Estimates, from a fitted model

# ML-estimated energy gap [eV]; ML-estimated shear modulus [GPa]
NaBi$_{0.98}$Sb$_{0.02}$O$_3$: 2.6 30.1
Cs1 Er1 S3 Zn1: 3.3 20.1
Ba1 Cu2 S4 Te1: 1.7 22.3
Ag2 Eu3 Ge2 Lu6 Te17: 0.72 20.4
Ba8Ni6Sn3Se14S6: 0.8 21.5
LaRe$_{0.2}$Te$_{0.8}$O: 0.68 30.4
Cd1 Sb2 Si1: 1.0 24.8
Au3 F1 O9 Sr5: 2.3 43.7
Li0.96Ag0.04Br: 6.4 14.9
Al1 Cl3 H6 Sn2 Te1: 3.0 5.9
CrAgSe$_{1.92}$S$_{0.08}$: 0.52 22.5
Cs4 I12 Mn3 Sn1: 2.4 7.3
As1 Cr1 O9 S3: 2.9 18.9
Rb$_2$AgIn$_{0.19}$Sb$_{0.81}$Br$_6$: 2.1 8.3
Ge1 Pb1 S6 W1 [No. 149]: 1.7 16.5
Al$_{0.69}$Mn$_{0.31}$N: 3.1 105
Bi$_{0.2}$Gd$_{1.8}$TiZnO$_6$: 3.4 72
Bi$_3$I$_{0.92}$Br$_{0.08}$O$_4$: 2.4 22.8
Fe$_{1.7}$Ga$_{0.3}$O$_3$: 2.2 75
Tl3VO4: 2.6 10.3
Ga1 Pr1 Se4 Tl2: 1.6 16.7
C$_3$H$_2$Na$_{0.4}$STl$_{0.6}$: 2.4 6.2
Cd1 N2 Ti1: 1.9 59
As1 S3 Zn1: 2.4 18.1
Cu1 Dy1 P2 Se6: 1.8 15.6
HoAl$_{0.85}$V$_{0.15}$O$_3$: 3.3 105
Al4 Se7 Zn1: 3.4 23.7
Mg$_{0.02}$Ca$_{0.98}$ZrO$_3$: 5.6 93
Cl3 I4 In1 Mn2: 3.0 8.0
Rb0.7Ag0.3Br: 4.0 7.2
ErSI: 3.5 14.7
In3 K4 Se14: 2.0 10.3